# Properties predicted by machine learning for possibly hypothetical materials

When TiAsTeSe glass (atomic ratio Ti:As:Te:Se = 25:5:56:14) is calculated with ML-r²SCAN (remark: a learned potential made the glass), the static relative permittivity is 25.

When Zr15.7Si7.3Ti6.7Hf3.7O66.7 glass is calculated with ML-r²SCAN (remark: a learned potential made the glass), the static relative permittivity is 17.

When NbTeSe glass (atomic ratio Nb:Te:Se = 42:25:33) is calculated with ML-r²SCAN (remark: a learned potential made the glass), the static relative permittivity is 19.

When amorphous Al36Zn33In22Zr9 oxide is calculated with ML-r²SCAN (remark: a learned potential made the glass), the static relative permittivity is 13.